Machine-learning estimates:

* Zn2SnSb2Te (R3m): ML-HSE estimated VBM–CBM gap 0.5 eV
* CoAl(110)/NaTaO3(010) (orthorhombic perovskite structure) stack: ML-r2SCAN+rVV10 with HSE06 band edges n-type barrier height 0.4 eV
* orthorhombic NF5 (Pnma, No. 62), (001) surface, from the bulk band edges: ML-r2SCAN+rVV10 IP 10.2 eV
* β-Ga0.5Al1.5O3–β-Al0.25In0.25Ga1.5O3 heterointerface, (001) orientation, at the in-plane lattice constant of β-Al1.5In0.5O3: an ML model of a dielectric-dependent hybrid with spin–orbit coupling (remark: this method failed a lab check) ΔEv (β-Al1.5Ga0.5O3 relative to β-Al0.25In0.25Ga1.5O3) -0.3 eV
* 1L-PbI2 on a PtTe electrode: ML-r2SCAN+rVV10 with HSE06 band edges (remark: this method failed a lab check) n-type barrier height 0.6 eV
* bilayer SnTe: ML-r2SCAN+rVV10 (remark: this method failed a lab check) work of adhesion 0.39 J/m2
* RuWO4 (Pnc2), (010) surface: ML-r²SCAN work function φ 5.5 eV
* amorphous hafnium tin oxynitride (Sn/(Hf+Sn) = 0.3, N/(N+O) = 0.2): ML-r2SCAN+rVV10 (remark: a learned potential made the glass) energy of formation from the elements -2.8 eV atom⁻¹
* monoclinic Mn3CrGa2Rh13 (C2/m, No. 12): ML-r²SCAN formation energy per atom -0.3 eV atom⁻¹
* Co(0001)/BaO(001) (rock salt structure) stack: ML-r2SCAN+rVV10 with HSE06 band edges n-type barrier height 1.3 eV
* monoclinic BaTeO3 (P21/c, No. 14): ML-r2SCAN+rVV10 (remark: without LO-TO splitting) top zone-centre optical mode 764 cm^-1
* crystalline VN on amorphous HfO2 with 2 O/nm² between them: ML-r²SCAN (remark: a learned potential made the glass) work of separation W_sep without relaxation 2.9 J/m2
* Fdd2 Ba3P4(010) on R-3c LaAlO3(0001): ML-r2SCAN+rVV10 (remark: this method failed a lab check) interfacial work of separation 0.9 J/m2
* monoclinic Rh2ZnF7 (C2/c, No. 15): ML-r2SCAN and HSE06 high-frequency relative permittivity 3.6
* PtVTe2 (P21/c), Pt and V on each other's sites, charge: 0: ML-r²SCAN energy cost of swapping two nearby atoms 2.0 eV
* Ba2Zn4Se5S (P-4m2): ML-r²SCAN G-modulus 25 GPa
* orthorhombic Ba2Pd3Zn3 (Cmcm, No. 63): ML-r²SCAN estimated VBM–CBM gap 0.0 eV
* YIn/Si(100), with segregated Cl: ML-r2SCAN with HSE06 band edges (remark: this method failed a lab check) n-type barrier height 0.2 eV
* In0.4375Al0.375Ga0.1875As–Ga0.375In0.625As heterointerface, (110) orientation, at the in-plane lattice constant of In0.25Al0.75P: ML-HSE06 with spin–orbit coupling (remark: this method failed a lab check) ΔEc (In0.625Ga0.375As relative to In0.4375Al0.375Ga0.1875As) -0.3 eV
* amorphous La0.48Si0.46Ti0.06O1.76: ML-HSE (remark: a learned potential made the glass) estimated electronic band gap taking tail states into account 5.2 eV
* monoclinic Cs2AgGe2Te5 (P21/c, No. 14): ML-r2SCAN+rVV10 valence-band hole effective mass 1.6 m_e
* cubic NbAg3Po4 (P-43m, No. 215), (100) surface: ML-r2SCAN+rVV10 specific surface energy 0.4 J/m2
* monoclinic GdDy2TaNb2O12 (Cc, No. 9): ML-r2SCAN+U (remark: without LO-TO splitting) top zone-centre optical mode 858 cm^-1
* monoclinic Ga3O4 (P21/c, No. 14), (010) surface, from the bulk band edges: ML-r²SCAN IP 7.0 eV
* amorphous germanium tantalum oxynitride (Ta/(Ge+Ta) = 0.17, N/(N+O) = 0.11): an ML model of a learned potential mass density 4.2 g/cm3
* tetragonal La2Y3Hf2ScZn (P4/nmm, No. 129): ML-r2SCAN, quasi-harmonic to first order average linear CTE at 300 K (r2SCAN) 10 ×10⁻⁶ K⁻¹
* tetragonal Zn15Fe2Cu6Ni4 (I4/mmm, No. 139): ML-r²SCAN free-carrier plasma frequency 4.3 eV
* tetragonal RbInSe2 (I-42d, No. 122), (102) surface, from the bulk band edges: ML-r2SCAN+rVV10 IP 5.2 eV
* triclinic Mn5NbVFeCu (P1, No. 1): ML-r²SCAN estimated VBM–CBM gap 0.0 eV
* amorphous As0.06S0.94: ML-r2SCAN+rVV10 (remark: a learned potential made the glass) energy of formation from the elements 0.0 eV atom⁻¹
* Ag(111) on CoSi2(110) (fluorite structure): ML-r2SCAN+rVV10 (remark: this method failed a lab check) interfacial work of separation 2.4 J/m2
* trigonal Ba2GaNbO6 (P-3m1, No. 164): ML-r²SCAN formation energy per atom -2.9 eV atom⁻¹